Machine-learning estimates, not calculations

We ran ML-estimated HSE06 on Fe on Ge's site next to interstitial vanadium (V, which isn't a vacancy) in rutile GeO2 (P42/mnm) (remark: shallow levels aren't counted) and found that its transition level above valence band (+2/+1) is 2.14 eV.

We ran estimated HSE06 on a complex of a substitutional Be impurity and a substitutional N impurity (Be_Si–N_Si) in Si and found that its binding energy (positive if they attract) (Be_Si(-2) + N_Si(+1) → Be_Si–N_Si(-1)) is 1.7 eV.

We ran ML-predicted HSE06 on diffusion of interstitial Sr in ordered crystalline InGaZnO4 (P2/m, monoclinic) (doubly positive) and found that its migration barrier is 1.27 eV.

When Be on Hf's site next to interstitial N in monoclinic HfO2 (P21/c) is calculated with estimated HSE06 (remark: shallow levels aren't counted), the transition level above valence band (-1/-3) is 3.49 eV.

When Mg on Al's site next to Sc on Al's site in wurtzite AlN (P63mc) is calculated with surrogate HSE06, the binding energy (positive if they attract) (Mg_Al(0) + Sc_Al(0) → Mg_Al–Sc_Al(0)) is 0.04 eV.

We ran ML-estimated HSE06 on a complex of a Sb substitutional on Ga and a Sr substitutional on Ga (Sb_Ga–Sr_Ga) in GaN and found that its binding energy (positive if they attract) (Sb_Ga(+2) + Sr_Ga(0) → Sb_Ga–Sr_Ga(+2)) is 0.28 eV.

We ran surrogate HSE06 on a complex of an As substitutional on C and a Se substitutional on Si (As_C–Se_Si) in 4H-SiC (remark: shallow levels aren't counted) and found that its transition level above valence band (+3/+2) is 1.1 eV.

We ran ML-HSE06 on a complex of an O vacancy defect and interstitial Ni (v_O–Ni_i) in c-In2O3 and found that its binding energy (positive if they attract) (Fermi level at mid-gap) is -1.33 eV.

We ran surrogate HSE06 on a complex of a Si substitutional on O and interstitial Mn (Si_O–Mn_i) in ordered Hf0.5Zr0.5O2 (Pc, monoclinic) (an ordered alloy) and found that its binding energy (positive if they attract) (Si_O(-2) + Mn_i(0) → Si_O–Mn_i(-2)) is 0.84 eV.

When a complex of a Be substitutional on B and a F substitutional on N (Be_B–F_N) in cubic BN is calculated with surrogate HSE06 (remark: shallow levels aren't counted), the transition level above valence band (+1/0) is 4.29 eV.

When P on Si's site next to interstitial Si in zinc-blende SiGe (F-43m) (an ordered alloy) is calculated with ML-estimated HSE06, the binding energy (positive if they attract) (Fermi level at the valence band's top) is -0.61 eV.

We ran estimated HSE06 on a complex of a Te substitutional on O and a Zn substitutional on Al (Te_O–Zn_Al) in theta-Al2O3 and found that its binding energy (positive if they attract) (between neutral defects) is 2.13 eV.

When Be on Zn's site next to Ge on Zn's site in wurtzite ZnO (P63mc) is calculated with estimated HSE06, the binding energy (positive if they attract) (Be_Zn(0) + Ge_Zn(0) → Be_Zn–Ge_Zn(0)) is 0.15 eV.

We ran ML-estimated HSE06 on S on C's site next to Zn on C's site in C (Fd-3m) (remark: shallow levels aren't counted) and found that its transition level above valence band (+1/0) is 0.99 eV.

When a complex of a Zr substitutional on Ga and interstitial vanadium in β-Ga2O3 is calculated with ML-predicted HSE06, the binding energy (positive if they attract) (Zr_Ga(+1) + vanadium_i(+1) → Zr_Ga–vanadium_i(+2)) is -0.33 eV.

We ran ML-estimated HSE06 on interstitial Cu next to interstitial Na in alpha-quartz SiO2 (P3221) and found that its binding energy (positive if they attract) (Cu_i(+2) + Na_i(+1) → Cu_i–Na_i(+3)) is -1.44 eV.

When diffusion of interstitial As in zinc-blende ZnS (F-43m, cubic) (singly positive) is calculated with estimated HSE06, the migration barrier is 0.79 eV.

We ran ML-estimated HSE06 on diffusion of interstitial vanadium in bixbyite Y2O3 (Ia-3, cubic) (triply positive) and found that its migration barrier is 1.91 eV.

When a complex of a Fe substitutional on Si and a Na substitutional on Si (Fe_Si–Na_Si) in HfSiO4 (I41/amd, tetragonal) is calculated with estimated HSE06, the binding energy (positive if they attract) (Fe_Si(0) + Na_Si(-1) → Fe_Si–Na_Si(-1)) is 0.85 eV.

We ran ML-predicted HSE06 on a complex of a Sc substitutional on Ga and a Se substitutional on As (Sc_Ga–Se_As) in GaAs and found that its binding energy (positive if they attract) (Fermi level at mid-gap) is 0.18 eV.

When N on O's site next to interstitial Cr in monoclinic ZrO2 (P21/c) is calculated with ML-HSE06 (remark: shallow levels aren't counted), the transition level above valence band (+1/0) is 3.27 eV.